TbPtSb (No. 216), point defect Sn_{Sb}
functional: ML-r2SCAN with HSE06 band edges
remark: further charges may be stable; 4f levels left out
trap level Et − Ev (-1/0): 0.01 eV